Surrogate-model predictions

| crystal | system | functional | remark | transition level above valence band (+2/+1) [eV] |
|---|---|---|---|---|
| m-HfO2 | Nb on Hf's site next to interstitial Cu | ML-HSE06 | shallow levels aren't counted | 3.43 |